Bi₄Pd₁₅La (space group P4/mmm, No. 123) / ML-r²SCAN / incompressibility 135 GPa
1T-TaSe₂/monolayer BiOI junction / ML-r2SCAN+rVV10 / work of separation without relaxation 0.2 J/m²
In₃Al₅N₈ (space group Pbcn, No. 60), temperature: 300 / ML-r2SCAN+rVV10 / isotope-pure κph at T = 300 K, averaged over directions (BTE, r2SCAN) 37 W/m-K
VSe₂/monolayer h-BN junction / ML-r2SCAN+rVV10 with HSE06 band edges (remark: this method failed a lab check) / n-SBH 3.9 eV